Task: estimate the ML model of the study of adsorption in HSE06 (starting from r2SCAN's structures) result for the (0001) surface of V3InC2 (space group P63/mmc).
Answer: adsorption energy of H by HSE06 -1.2 eV

Q: What does ML-r²SCAN give for Sc₃V₂Cr₄Si₂Ge₃ (space group P3m1, No. 156)?
A: The plasma energy in r2SCAN is 1.6 eV.

Task: estimate the ML-r²SCAN result for Ru₄Ni₅Ge(001) (space group P2/m, No. 10).
Answer: work function 4.8 eV

Q: What does ML-r2SCAN with HSE06's shift give for amorphous hafnium silicon strontium aluminum oxide (Hf₀.₅₆Si₀.₂Sr₀.₁₃Al₀.₁₁O₁.₈₁₅) (remark: a learned potential made the glass; this method failed a lab check)?
A: The predicted Tauc gap is 5.8 eV.

Q: What does ML-r2SCAN+rVV10 give for Sn₄Se₃As₂(101) (space group C2/m, No. 12)?
A: The work function is 4.6 eV.

Q: What does ML-HSE give for EuSb₂Te₉Ir₂ (space group R3̄, No. 148)?
A: The predicted band gap is 0.0 eV.

Q: What does ML-r2SCAN+rVV10 give for Ba₃MgTe₂Se₃(011̄8) (space group R32, No. 155)?
A: The surface energy is 0.4 J/m2.

Task: estimate the ML-r²SCAN result for Ra₂ZnN₂ (space group I4/mmm, No. 139).
Answer: electronic permittivity 6.5

Task: estimate the ML-r2SCAN+rVV10 result for Na4In3GaO8 (space group R-3m).
Answer: bulk modulus 118 GPa

Task: estimate the ML-r²SCAN result for ZnSiAsP (space group Cc).
Answer: shear modulus 54 GPa

Task: estimate the ML-r2SCAN with HSE06's shift result for amorphous Ti77Ta15Zr8 oxide (remark: a learned potential made the glass; this method failed a lab check).
Answer: predicted Tauc gap 4.1 eV

Q: What does ML-r²SCAN give for BaAg₆Sn₂ (space group P4/mmm, No. 123)?
A: The plasma frequency is 4.9 eV.

Task: estimate the ML-r2SCAN+rVV10 result for LiSr2Zn16 (space group R3m).
Answer: formation energy -0.2 eV/atom

Q: What does ML-r²SCAN give for amorphous tantalum germanium oxide (Ta₀.₅₅Ge₀.₄₅O₂.₂₇₅) (remark: a learned potential made the glass)?
A: The static dielectric constant is 12.

Q: What does ML-HSE give for amorphous Sb20As5S40Te35 (remark: a learned potential made the glass)?
A: The predicted gap without tail states is 1.5 eV.

Q: What does ML-HSE give for the (01-12) surface of Sr3WO6 (space group R-3) (from the bulk band edges)?
A: The ionization energy is 5.2 eV.

Q: What does ML-r2SCAN+rVV10 give for Sr(001) bonded to Sr-terminated SrZrO₃(101) (remark: this method failed a lab check)?
A: The work of separation is 0.9 J/m².

Task: estimate the ML-r2SCAN+rVV10 with HSE06 band edges result for I4/mcm Mo5Si3(100) on P41212 TeO2(100) (remark: this method failed a lab check).
Answer: electron barrier 1.8 eV

Q: What does ML-r²SCAN give for the Cu₃Mo–amorphous HfO₂ interface (remark: a learned potential made the glass; this method failed a lab check)?
A: The effective work function is 4.0 eV.

Q: What does ML-r²SCAN give for Na6Hf2S7 (space group C2/c) (temperature: 300)?
A: The mean lattice thermal conductivity with one isotope of each element at 300 K by the Boltzmann equation in r2SCAN is 1.3 W/(m K).

Q: What does ML-r²SCAN give for Mg3ZnGa8Se16 (space group P-1)?
A: The bulk modulus is 37 GPa.

Task: estimate the ML-r²SCAN result for amorphous Fe60B24Cr16 (remark: a learned potential made the glass).
Answer: formation energy 0.1 eV/atom

Task: estimate the ML-r²SCAN result for PbMgO₂ (space group Pbca, No. 61) (temperature: 300).
Answer: mean lattice thermal conductivity with one isotope of each element at 300 K by the Boltzmann equation in r2SCAN 1.6 W/(m K)

Q: What does ML-r2SCAN+rVV10 with HSE06 band edges give for F-43m ScNiSb(100) on I-42d CuInS2(101)?
A: The valence offset (film less substrate) is 0.8 eV.